A fitted model's guesses:

- tetragonal PdIrSrGe2 [P4/nmm]: ML-r2SCAN meta-GGA unscreened plasma frequency 4.23 eV
- monoclinic CuNiFe [P21/m]: ML-r2SCAN meta-GGA unscreened plasma frequency 6.08 eV
- orthorhombic Fe5VTa6 [Cmmm]: ML-r2SCAN meta-GGA unscreened plasma frequency 3.69 eV
- tetragonal PtRuHf6 [I4/mmm]: ML-r2SCAN meta-GGA unscreened plasma frequency 3.64 eV
- rhombohedral Ge3Sr8 [R32]: ML-r2SCAN meta-GGA unscreened plasma frequency 0.81 eV
- trigonal Au2V15Ta15 [P-3]: ML-r2SCAN meta-GGA unscreened plasma frequency 2.25 eV
- monoclinic Zr2LiYP4 [P2/m]: ML-r2SCAN meta-GGA unscreened plasma frequency 2.00 eV
- hexagonal Ag9Fe3Ca14Ba [P-6]: ML-r2SCAN meta-GGA unscreened plasma frequency 1.87 eV
- tetragonal Au3Rh9Sn12Fe6Ti4Ba6 [P-4m2]: ML-r2SCAN meta-GGA unscreened plasma frequency 1.90 eV
- Fe3CoRh4 [P4/mmm]: ML-r2SCAN meta-GGA unscreened plasma frequency 5.22 eV
- orthorhombic NiP4Ga3 [Pmmm]: ML-r2SCAN meta-GGA unscreened plasma frequency 3.22 eV
- cubic Ga3CoSc [Pm-3m]: ML-r2SCAN meta-GGA unscreened plasma frequency 2.59 eV